Estimates for ideal, clean interfaces

estimated r2SCAN+rVV10 gives YH2(110) [Fm-3m]/HfB12(110) [Fm-3m] a work of separation of 3.65 J/m².